crystal  space group  case  functional  remark  ε(0/-1) − Ev [eV]
BeAl4As4Te  R3m  Al vacancy  ML-HSE  further charges may be stable  0.54
Na3Sn2ClF6  R-3c  In_Sn  ML-r2SCAN with HSE06 band edges  further charges may be stable  2.01
Nb2S9  P-1  Te_S  ML-HSE  further charges may be stable  1.42
Sr4NpScPO12  I4/m  Sc_Sr  ML-HSE  further charges may be stable  3.34
GeC  P63mc  N on Ge's site  ML-HSE  further charges may be stable  1.95
Cs3Y(PO4)2  P2_1  Ca_Y  ML-DD-RSH-CAM  further charges may be stable  2.73
Ba2AgSb  Fm-3m  Sn_Sb  ML-HSE  further charges may be stable  0.01
C9H18O5  P2_1  La_H  ML-r2SCAN with HSE06 band edges  further charges may be stable  5.57
Rb6Na2Li4Ce2TiO12  P1  C on O's site  ML-HSE  further charges may be stable  3.06
CuZn2GaSe4  I-42m  Li_Zn  ML-HSE  further charges may be stable  0.06
BiInS3  Pnma  O_Bi  ML-HSE  further charges may be stable  1.03
gallium tantalate (GaTaO4)  P2/c  Nb_Ta  ML-r2SCAN with HSE06 band edges  further charges may be stable  4.46
SnV2O6  Pmna  N_O  ML-HSE  further charges may be stable  1.17
lithium tetrafluoroaurate (LiAuF4)  C2/c  S_F  ML-r2SCAN with HSE06 band edges  further charges may be stable  3.28
Cu2MgSiTe4  I-42m  v_Cu  ML-HSE  further charges may be stable  0.06
Cr4SnO7  Pmn2_1  Cr_Sn  ML-DD-RSH-CAM  further charges may be stable  2.34
ordered BeSn0.5Si0.5As2  I-4  v_As  ML-HSE  further charges may be stable  1.00
CaHfGeO5  C2/c  Co_Ge  ML-HSE  further charges may be stable  1.63
KCa4Hf3AgF23  P-1  v_F  ML-HSE  further charges may be stable  3.80
SrLa2Al2O7  I4/mmm  Mg_Al  ML-r2SCAN with HSE06 band edges  further charges may be stable  0.77
ordered Hf0.875Zr0.125O2  P1  Nb_Hf  ML-HSE  further charges may be stable  4.22
ZnRh2Se4  Fd-3m  Mn_Rh  ML-r2SCAN with HSE06 band edges  further charges may be stable  0.82
GeSi2O6  C2/c  Al_Ge  ML-r2SCAN with HSE06 band edges  further charges may be stable  2.40
sodium orthotantalate (Na3TaO4)  P4/m  Ta_Na  ML-r2SCAN with HSE06 band edges  further charges may be stable  5.19
GaAs  F-43m  V on Ga's site  ML-HSE  further charges may be stable  1.23
YCuF4  I4_1/a  Y_F  ML-r2SCAN with HSE06 band edges  further charges may be stable  2.39
tetragonal garnet calcium metagermanate  -  Li_Ca  ML-r2SCAN with HSE06 band edges  further charges may be stable  1.48
SnHPO4  P21/c  N on O's site  ML-HSE  further charges may be stable  0.97
AgCd2GaS4  I-42m  Ni_Ga  ML-HSE  further charges may be stable  0.67
calcium stannate (CaSnO3)  R-3  N_O  ML-HSE  further charges may be stable  2.74
Ag3PSe4  P-43n  N_Se  ML-HSE  further charges may be stable  0.10
GeW18S35  P3m1  Al_Ge  ML-r2SCAN with HSE06 band edges  further charges may be stable  0.19